Output of a DFT surrogate (not calculations)

Crystal	Symmetry	Theory	Predicted band-gap energy [eV]
monoclinic Au₂Cu₄Ni₃	C2/m	ML-hybrid DFT (HSE06)	0.00
rhombohedral Hf₂MgN₃F	R3̄m	ML-hybrid DFT (HSE06)	2.37